# A fitted model's guesses for known or invented materials

Q: What does ML-r2SCAN+rVV10 give for Ca3Na2Ni7 [R3m]?
A: The formation energy per atom is 0.04 eV/atom.

Q: What does ML-r2SCAN with HSE06 band edges give for the interface between Lu and c-BN(001) (remark: this method failed a lab check)?
A: The Schottky barrier to the conduction band is 3.40 eV.

Q: What does an ML model of the study of adsorption in HSE06 (starting from r2SCAN's structures) give for kesterite-type Cu2CdSnS4(100) surface?
A: The adsorption energy E_ads of CO calculated with the HSE06 hybrid functional is -0.80 eV.

Q: What does ML-r2SCAN+rVV10 give for K2Cu2NpTe4 [C2/m]?
A: The formation energy per atom is -0.90 eV/atom.

Q: What does ML-HSE06 give for K2Lu2Sc3Ag3S10 [P-1]?
A: The predicted band gap Eg is 2.38 eV.

Task: estimate the ML-r2SCAN result for Fe6GaSi [Pm-3].
Answer: ωp 4.50 eV

Task: estimate the ML-r2SCAN result for crystalline Zn on top of a-Al2O3 (remark: a learned potential made the glass).
Answer: unrelaxed Wad 0.62 J m-2

Task: estimate the ML-r2SCAN result for SrGeZn2Al2 [P-3m1].
Answer: formation energy per atom -0.20 eV/atom

Q: What does ML-r2SCAN with HSE06 band edges give for the interface between Sc5Si3 and Si(110), with Sn segregated at the interface (remark: this method failed a lab check)?
A: The Schottky barrier to the conduction band is 0.24 eV.

Task: estimate the ML-r2SCAN result for Ti3SrN [Cmcm].
Answer: bulk modulus K 77 GPa

Task: estimate the ML-r2SCAN+rVV10 result for a film of TbMg(110) on WSe2(0001), coincidence cell 2 (remark: this method failed a lab check).
Answer: work of separation 0.90 J m-2

Task: estimate the ML-r2SCAN result for Ta8CoSi3 [P4/mcc].
Answer: formation energy per atom -0.49 eV/atom

Q: What does an ML model of the study of adsorption in HSE06+D4 (starting from r2SCAN's structures) give for ZrB2(0001) surface [P6/mmm]?
A: The E_ads(S) from HSE06+D4 is -3.81 eV.

Q: What does ML-r2SCAN+rVV10 with HSE06 band edges give for the LaB6(111)/SiO2(100) (I-42d) interface (remark: this method failed a lab check)?
A: The Schottky barrier to the conduction band is 3.01 eV.

Q: What does ML-r2SCAN with HSE06 band edges give for Co on Nb's site in Sr2NbN3 [C2/c] (in the growth that favours it most) (remark: further charges may be stable)?
A: The defect formation energy at mid-gap is 1.83 eV.

Q: What does ML-r2SCAN give for Ca2ZrTiN4(20-1) surface [P2/m]?
A: The ionization energy is 3.15 eV.